Estimates, from a fitted model

For each compound: ML-estimated energy of formation [eV per atom]; ML-estimated point of fusion [K]; ML-estimated volume per atom [Å³]; ML-estimated Debye temperature [kelvin]; ML-estimated highest optical phonon frequency [cm⁻¹]
SiH4 | 0.03 104 13.79 221 2453
Mo-Au compound Mo1.27Au1.73 | 0.09 1578 16.28 258 223
GdIO [P4/nmm] | -2.95 1757 24.5 201 483
BaBr2Dy2O10Rb2 | -1.94 1281 17.41 284 783
RbCe2NbSiO8 | -3.35 1981 15.01 389 987
Si4Pd3 | -0.44 1210 15.20 355 393
BCl2 | -0.93 312 24.7 173 1025
Os-Rh compound OsRh3 | 0.01 2239 13.72 464 235
rubidium iridium bromide Rb2IrBr6 | -1.15 757 31.5 115 229
BaBeH4O4 | -1.94 898 10.16 371 3553
Zn-Ga compound ZnGa | -0.06 417 16.91 293 201
Nb3Pd7 | -0.38 1856 15.18 353 223
Ca-Ni compound Ca7Ni3 | -0.10 837 29.2 250 213
HPO3 | -1.98 522 11.27 391 2431
Cs5Br3Cl2 | -2.18 864 38.1 154 107
magnesium gallium nickel oxide Mg3Ga6NiO13 | -2.44 2136 10.22 614 744
Li9Fe3NiPbF24 | -2.77 914 10.81 422 645
hafnium oxide Hf2O | -1.94 2747 15.24 370 422
Li3LaHAuO5 | -1.99 1179 11.20 362 1295
Cs2Sb4O7 | -1.62 907 22.1 177 711
scandium fluoride ScF2 | -3.69 1421 12.57 476 450
KSb6O5F9 | -2.09 691 17.09 216 714
manganese calcium nitride Mn2.7Ca0.3N1.95 | -0.56 1657 11.15 517 636
Sr-Ga compound SrGa | -0.45 1105 31.4 232 166
Ga-La compound Ga3La | -0.59 1394 21.6 287 211
Cr(HO)2 | -1.43 966 8.23 508 3275
NI | 0.57 346 27.8 120 1070
ScAl3V6B4O27 | -2.71 1367 12.42 554 1263
titanium silver tin telluride TiAg8SnTe8 | -0.24 877 27.6 142 240
europium bromide EuBr3 | -2.03 879 30.1 149 183
La2As | -1.15 1971 29.3 237 155
LaV4S4NO22 | -2.02 1012 13.15 398 1423